Neural-network predictions for materials that may not exist:

Compound  Symmetry  Functional  Result
Zn₂PtO₄  Imma, orthorhombic  ML-HSE  ε_inf 4.85
zincblende VTe  -  ML-r²SCAN  shear modulus G 7.5 GPa